None of the values below was calculated or measured; each is a machine-learned estimate of what the named method would yield. Some random noise has been added.

Entry for a substitutional Zn atom at the Pd2Si/Ge (111) interface (remark: an idealized interface): surrogate DFT-r2SCAN dopant segregation energy (best interface site relative to the semiconductor interior, negative if the interface is preferred) = -1.2 eV.
In the case of Ga occupying one Si site at the MnSi/SiGe (100) interface (remark: an idealized interface), the bulk-to-interface segregation energy from surrogate DFT-r2SCAN is -0.5 eV.
For a system consisting of a single Sc interstitial at the interface of Si (110) with an overlayer of Ti2AlN (MAX phase) (remark: an idealized interface), the surrogate DFT-r2SCAN interface segregation energy (lowest-energy interface site minus semiconductor bulk site) is -2.6 eV.
With exchange and correlation described by surrogate DFT-r2SCAN, the interfacial segregation energy (energy at the preferred interface site, taking the semiconductor interior as zero) for a single Ge atom replacing Si at the Si (100) face beneath a layer of Nb2Se (remark: an idealized interface) is about -0.2 eV.
